Estimated by a model fitted to DFT

ML-estimated r2SCAN+rVV10 gives PbTe(110) [Fm-3m] covered by ZrGeO4(112) [I4_1/a] a W_sep of 0.76 J m-2.
ML-estimated r2SCAN+rVV10 gives Rb2CaH4(001) [I4/mmm] covered by Rh(110) [Fm-3m] (remark: this method failed a lab check: work of separation) a W_sep of 1.07 J m-2.